Surrogate-model predictions

{"compound": "hexagonal La2O3", "space_group": "P-3m1", "system": "O interstitial and the In_La substitutional defect side by side", "method": "estimated HSE06", "remark": "shallow levels aren't counted", "charge transition level (-2/-4) below the conduction band minimum [eV]": 0.45}
{"compound": "wurtzite ZnO", "space_group": "P63mc", "system": "Mg substituting for Zn paired with substitutional Nb on the Zn sublattice", "method": "ML-HSE06", "remark": "shallow levels aren't counted", "+2/+1 level below the conduction band minimum [eV]": 0.52}
{"compound": "α-Al2O3", "system": "Cl on the O site next to Mn replacing an Al atom", "method": "ML-predicted HSE06", "remark": "shallow levels aren't counted", "transition level below conduction band (+3/+2) [eV]": 7.8}
{"compound": "zircon-type ZrSiO4", "system": "Ba_Zr-Ti_Si pair", "method": "ML-estimated HSE06", "remark": "shallow levels aren't counted", "distance of the +2/+1 level below the conduction band [eV]": 6.36}